Approximate values: calculated results with some random noise added.

If approximate r2SCAN is used for Ti dissolved in Ir at 450 K, the resulting E$_{seg}$ at the most stable site is about -0.38 eV.
Modelling diffusion of O-site Cl via O vacancies in Y$_{3}$Al$_{5}$O$_{12}$ (Ia$\bar{3}$d, garnet, q=+1) (remark: At the highest saddle the closed shell isn't the lowest electronic state) with approximate HSE06, one finds that the ΔE$_{m}$ for 3D migration is about 4.42 eV.
Approximate r2SCAN E$_{b}$ (energy released on pairing) for $\mathrm{Ge_{Si}}^{0}$ + $\mathrm{K_{i}}^{+}$ ⇌ ($\mathrm{Ge_{Si}}$–$\mathrm{K_{i}}$)$^{+}$ for Ge on Si's site next to interstitial K in alpha-quartz SiO2 (P3221): 0.73 eV.
The approximate HSE06 value of the ΔE (main interface site → interfacial interstitial site) for the sodium interstitial defect at the interface formed by Si$_{0.75}$Ge$_{0.25}$ on the (110) face of silicon (1.19×10¹⁴ cm⁻²) (remark: the alloy is an ordered stand-in) is -0.05 eV.
The short answer is that the approximate r2SCAN ΔE$_{m}$ for 3D migration for Mn migration by the vacancy mechanism in Pt (Fm-3m, fcc, on Pt's site, paired with a vacancy of Pt) (remark: In r2SCAN the guest polarises the host, so that the supercell has 16 Bohr magnetons at the lowest form, and 8 at the saddle) is 1.28 eV.
The table lists the approximate HSE06 metastable charge-state transition level (2-/-) under the CBM for a defect pair of a Ca-for-Ga substitution and a C-for-O substitution in beta-Ga$_{2}$O$_{3}$ (C2/m) as about 0.52 eV.
The approximate PBE0 result for the charge-state transition level (5+/6+) referenced to the VBM of a defect pair of a H interstitial defect and a N-for-O substitution in monoclinic ZrO$_{2}$ (remark: N_O–H_i(+6) may not be converged; N_O–H_i(+5) may not be converged) is 1.25 eV.
This section concerns the Ru(11$\bar{2}$2) GB with O_i at site 1, whose average segregation energy per defect in approximate r2SCAN is -0.4 eV.
